Approximate values from a learned model for known or invented materials:

[ML-r2SCAN+rVV10] amorphous Si62Ba24Zr14 oxide (remark: a learned potential made the glass): formation energy = -3.19 eV/atom
[ML-r2SCAN+rVV10] amorphous Ta67Ti18Zr15 oxide (remark: a learned potential made the glass): formation energy = -3.16 eV/atom